amorphous Ti-Si-O-N (cation ratio Ti:Si = 57:43, N/(N+O) = 0.18)
functional: ML-DFT-r2SCAN
remark: a learned potential made the glass
estimated Eg including tail states: 2.16 eV

amorphous Si-Sc-O-N (cation ratio Si:Sc = 85:15, N/(N+O) = 0.32)
functional: ML-DFT-HSE06
remark: a learned potential made the glass
estimated Eg including tail states: 4.33 eV

amorphous MgAlTiOx (Mg:Al:Ti = 64:21:15)
functional: ML-DFT-r2SCAN
remark: a learned potential made the glass
estimated Eg including tail states: 3.42 eV

amorphous Ge–Sb–Se (20 at.% Ge, 18 at.% Sb and 62 at.% Se)
functional: ML-DFT-HSE06
remark: a learned potential made the glass
estimated bandgap without tail states: 2.15 eV

amorphous Si-Y-O-N (cation ratio Si:Y = 69:31, N/(N+O) = 0.29)
functional: ML-DFT-r2SCAN
remark: a learned potential made the glass
estimated Eg including tail states: 3.67 eV

amorphous Si64Al28Ti8 oxynitride with 30% N
functional: ML-DFT-r2SCAN
remark: a learned potential made the glass
estimated Eg including tail states: 2.20 eV

amorphous As–Sb–Te (60 at.% As, 19 at.% Sb and 21 at.% Te)
functional: ML-r2SCAN+D3
remark: a learned potential made the glass
estimated bandgap without tail states: 1.06 eV

amorphous Sb22Si25As14Se39
functional: ML-DFT-HSE06
remark: a learned potential made the glass
estimated bandgap without tail states: 1.85 eV

amorphous Si-Ti-O (cation ratio Si:Ti = 76:24)
functional: ML-DFT-r2SCAN
remark: a learned potential made the glass
estimated Eg including tail states: 3.68 eV

amorphous Ge–Se (55 at.% Ge and 45 at.% Se)
functional: ML-DFT-HSE06
remark: a learned potential made the glass
estimated bandgap without tail states: 1.68 eV

amorphous Sb74Ta20Ti6 oxide
functional: ML-DFT-HSE06
remark: a learned potential made the glass
estimated Eg including tail states: 3.73 eV

amorphous Si50Y50 oxynitride with 23% N
functional: ML-DFT-HSE06
remark: a learned potential made the glass
estimated Eg including tail states: 4.53 eV